Read every value below as a machine-learned estimate of what the stated method would give, not as a calculation or measurement. Some random noise has been added.

The predicted segregation energy for an interstitial H atom at the interface between Ni2Si (Co2Si type) and SiGe(110) (remark: an idealized interface), using estimated r2SCAN, is -1.4 eV.
With exchange and correlation described by estimated r2SCAN, the work of separation for an interface holding 2.9 atoms of N per square nanometre between Ni(111) and AlF3(11-20) (rhombohedral trifluoride structure) (remark: not checked against measurements) is 0.15 J/m2.
In this work, the segregation energy (energy change on moving the dopant from inside the semiconductor to its most stable interface site) for As substituting for Ge at the interface of Ge(110) with an overlayer of Zr5Ge3 (remark: an idealized interface) at the estimated r2SCAN level is -1.5 eV.
The pair stabilization energy (energy saved by combining two neutral defects into a neutral complex) that estimated HSE06 assigns to the first-neighbour pair formed by Co substituting for B and an extra O atom between lattice sites in cubic BN is 2.1 eV.
Estimated r2SCAN segregation energy (minimum dopant energy over interface sites minus its energy within the semiconductor) for the N_i defect at the Si(111) face beneath a layer of Pt2Ga3 (relaxed from COD 7221119) (remark: an idealized interface): -1.8 eV.
With exchange and correlation described by estimated HSE06, the association energy (energy released on pairing, with all species neutral) for C substituting for O and the Sb-on-Zn substitution in adjacent positions in the ZnO (P63mc) lattice is 4.1 eV.
The minimum segregation energy (interface minus semiconductor interior, at the most favourable site) for an extra Ni atom between lattice sites at the buried interface of Nb-covered Ge(001) (remark: an idealized interface), according to estimated r2SCAN, is -1.8 eV.
[estimated HSE06] The complex binding energy (sum of the two neutral formation energies minus that of the neutral pair) for bulk 2H-WSe2 with N on the Se sublattice sitting right next to one W atom in an interstitial position is 2.34 eV.
Q: What is the estimated HSE06 neutral-interstitial binding energy for an interstitial Fe atom held at a vacancy with two In on neighbouring lattice sites in Ge? A: about 1.84 eV.
For the pairwise binding energy for the nearest-neighbour configuration of Ta at an interstitial site and the Y-on-Ge substitution in SiGe, ordered as zinc blende (the real alloy is random) (remark: all defects neutral), the estimated HSE06 value is 2.06 eV.
Note that the estimated r2SCAN bulk-to-interface transfer energy (dopant energy at the best interface site minus that in the semiconductor) for substitutional As at an interface site in the LaZn (relaxed from COD 9008827)/Si(001) stack (remark: an idealized interface) is -1.3 eV.
For Cu(001) on ζ-Fe2N-type W2C(111) with 1.0e15 S atoms per square centimetre trapped beneath the film (remark: this method has passed no lab check, and failed one on pairs that react), the estimated r2SCAN+rVV10 separation energy per unit area (after relaxation, impurity kept on the side that minimizes the energy) is 1.6 J/m2.
For reference, the estimated r2SCAN+rVV10 relaxed separation work for the Cu(001)/RuB2(110) (ruthenium diboride structure) stack with N impurities at 1.3e15 cm⁻² between the layers (remark: this method has passed no lab check, and failed one on pairs that react) is 2.61 J/m2.
[estimated HSE06] The defect-defect binding energy for Ta substituting for Ti with the La_Ti substitutional defect as its nearest neighbour in tetragonal SrTiO3 (remark: all defects neutral) is 3.23 eV.
The work of separation for Ir(111) deposited over H impurities at 8.9e14 cm⁻² on In2O3(0001) (corundum structure) (remark: this method failed a lab check: a work of adhesion's change between two substrates), according to estimated r2SCAN+rVV10, is about 0.7 J/m².
The estimated r2SCAN value of the segregation energy (minimum dopant energy over interface sites minus its energy within the semiconductor) for the C-on-Si substitution at the interface of Si3Ge(001) with an overlayer of amorphous Sc2O3 (remark: an idealized interface; a learned potential made the glass) is -1.4 eV.
